Machine-learning estimates, not calculations

* Si3N4 (P63/m), C interstitial carrying total charge +2, β-phase: estimated r2SCAN migration energy 0.99 eV
* TiN, vacancy-assisted Be on N sites (with V_N), rock-salt: ML-r2SCAN migration barrier 4.19 eV
* monoclinic ZrO2 (P21/c), 1NN complex of substitutional Sc on the Zr site with the O interstitial: ML-HSE06 (remark: shallow levels aren't counted) transition level above valence band (-1/-3) 2.68 eV
* silicon, iron atom at an interstitial site beside a beryllium interstitial: ML-predicted HSE06 charge-neutral pair binding energy 0.63 eV
* Y2O3 (Ia-3), Ar interstitial in charge state 0, bixbyite: ML-estimated HSE06 hopping barrier for long-range diffusion 1.28 eV
* 4H-SiC, As on Si's site next to Be on C's site: ML-estimated HSE06 binding energy (Fermi level at the valence band's top) 0.79 eV
* monoclinic HfO$_2$, diffusion of interstitial vanadium, q=+2: surrogate hybrid DFT (HSE06) migration barrier 2.91 eV
* CaF2 (Fm-3m), B_Ca substitutional defect in the first coordination shell of the V_Ca defect: ML-predicted HSE06 binding energy when E_F lies at the conduction band's bottom -0.67 eV
* cubic diamond (C), O on C's site next to interstitial Cu: estimated HSE06 binding energy of the -1 complex 4.29 eV
* zircon-type HfSiO4, Ta_Hf substitution beside In at a Si site: estimated HSE06 (remark: shallow levels aren't counted) -2/-3 charge-state transition energy above the VBM 6.86 eV
* wurtzite BeO, In_Be substitutional defect in the first coordination shell of one S atom in place of a host O atom: ML-predicted HSE06 (remark: shallow levels aren't counted) ε(+2/+1) measured down from the conduction band edge 8.96 eV
* 2H-WSe2 (P63/mmc), P_Se-Ti_W pair: ML-predicted HSE06 (remark: shallow levels aren't counted) thermodynamic -1/-2 level above the valence band 0.74 eV
* c-diindium trioxide, vanadium interstitial paired with a tantalum atom occupying an indium lattice site: ML-estimated DFT-HSE06 binding energy (positive if they attract) (Ta_In(+2) + vanadium_i(+1) + e⁻ → Ta_In–vanadium_i(+2)) -0.34 eV
* corundum (Al2O3), As on O's site next to S on O's site: ML-HSE06 reaction energy gain for As_O(0) + S_O(0) → As_O–S_O(0) 0.67 eV
* beta-Ga2O3 (C2/m), nearest-neighbor pair of Li at a Ga site and As replacing a Ga atom: ML-estimated HSE06 Fermi-level-dependent binding energy at the conduction band's bottom 0.23 eV
* h-BN (P63/mmc), nearest-neighbor pair of a Mn_i interstitial and Na on the B site: ML-HSE06 (remark: shallow levels aren't counted) transition level above valence band (+1/0) 2.54 eV